- orthorhombic Ti$_{2}$Al$_{2}$ZnPd$_{6}$Au in Pmmn, orthorhombic: ML-r²SCAN intraband plasma frequency 3.7 eV
- (1 0 0)-oriented cubic ScGa$_{2}$ surface in Fd-3m, cubic: ML-r²SCAN work function 3.8 eV
- a-ZnSiAlSnO$_{x}$ (Zn:Si:Al:Sn = 84:6:6:4): ML-r²SCAN+rVV10 (remark: a learned potential made the glass) elastic modulus (E) 93 GPa
- BiScS3 in P21/m, Zr on Sc's site, in the growth that favours it most: ML-r²SCAN+rVV10 with HSE06 band edges (remark: further charges may be stable) formation energy with the Fermi level at midgap -0.1 eV